Estimates, from a fitted model

# ML-estimated thermal conductivity [W/(m K)]; ML-estimated bulk modulus [gigapascals]
LuS2H = 3.64 43.2
CeMg4Si12 = 8.3 73
TiTe5 = 5.9 27.0
Cu2GeKSe4 = 0.94 36.3
AlGa7Sb8 = 12.0 57
Tl2SnBr6 = 0.484 17.3
As5O4 = 2.63 16.3
Mg3IrF10 = 3.47 58
Ba3Zr2SnSe8 = 0.55 52
Ag2SiS3 [Cmc21] = 0.271 55
Cr3In2O12 = 4.36 29.0
Na5Ni2O5 = 3.28 57
SrCo1.62Ni0.38As2 = 12.0 66
YbH2I5 = 1.07 11.1
RbI0.1Br0.9 = 1.76 13.8
HgBr0.7I0.3 = 0.391 16.4